These calculated values have been blurred a little, so none is exact

[approximate HSE06] wurtzite GaN, nearest-neighbour configuration of interstitial H and the F interstitial (remark: F_i–H_i can rearrange into a lower defect): transition level below conduction band (+1/0) = 3.02 eV
[approximate HSE06] 4H-SiC, complex of a H_i interstitial and an extra, interstitial O atom: fixed-charge binding energy for H_i(+1) + O_i(0) → H_i–O_i(+1) = 1.78 eV
[approximate HSE06] α-Al2O3, C atom occupying an Al site paired with C at an O site (remark: a level of C_Al–C_O may be missing): energy released by the reaction C_Al(-1) + C_O(-2) → C_Al–C_O(-3) = 4.41 eV
[approximate HSE06] diamond cubic Si, Ge on Si's site next to interstitial H: Fermi-level-dependent binding energy at mid-gap = 0.09 eV
[approximate HSE06] HfO2 [Pca21], La at a Hf site paired with Zr replacing a Hf atom (remark: the host may rearrange around La_Hf–Zr_Hf(+1); the host may rearrange around La_Hf–Zr_Hf(+2)): +2/+1 thermodynamic level (from VBM) = 0.78 eV
[approximate HSE06] Hf0.5Zr0.5O2 in hafnia's polar orthorhombic form, with Hf and Zr in alternate (001) planes, Ga on Hf's site next to a vacancy of O (remark: some electrons of Ga_Hf(-3) may be the host's own; the host may rearrange around Ga_Hf(-3)): binding energy at E_F = the conduction band's bottom = 1.04 eV
[approximate HSE06] bixbyite In2O3, Mo occupying one In site as a nearest neighbour of the F-on-O substitution: complex binding energy with E_F at mid-gap = -1.16 eV
[approximate HSE06] monoclinic ZrO2, N substituting for O paired with Ca occupying one Zr site at nearest-neighbour distance: E_C − ε(+2/+1) = 3.64 eV
[approximate HSE06] wurtzite AlN [P63mc], Be occupying one Al site with Li substituting for Al as its nearest neighbour: binding energy (positive if they attract) (Be_Al(-1) + Li_Al(-1) → Be_Al–Li_Al(-2)) = -0.04 eV
[approximate HSE06] beta-Ga2O3, Sn_Ga substitutional defect as a nearest neighbour of the Fe-on-Ga substitution: neutral complex dissociation energy = 0.83 eV